barium gold arsenide Ba2AuAs (Fm-3m), temperature: 300 by ML-DFT-r2SCAN -> lattice contribution to the thermal conductivity at 300 K (directional average, single isotope per element, r2SCAN + BTE) 1.01 W/m-K
hafnium beryllium silicide HfBeSi4 (F222) by ML-r²SCAN+rVV10 -> K0 130 GPa